Calculated results with some random noise added

formula; symmetry; case; functional; remark; result
α-Al2O3; -; Hf_Al-La_Al pair; approximate HSE06; -; transition level for +2/+1 relative to the VBM 0.33 eV
wurtzite GaN; -; Ga vacancy beside Mg at a Ga site; approximate HSE06; "the host may rearrange around Mg_Ga–v_Ga(0); Mg_Ga–v_Ga can rearrange into a lower defect"; 0/-1 level below the conduction band minimum 2.22 eV
monoclinic HfO2; P21/c; Ba substituting for Hf and Y at a site normally held by Hf side by side; approximate HSE06; "Ba_Hf–Y_Hf(-1) has rearranged away from the named sites; the host may rearrange around Ba_Hf–Y_Hf(-1)"; -1/-3 level relative to the VBM 1.88 eV
4H-SiC; P63mc; Si on C's site next to Ti on Si's site; approximate HSE06; -; charge-conserving binding energy for Si_C(+1) + Ti_Si(0) → Si_C–Ti_Si(+1) 0.82 eV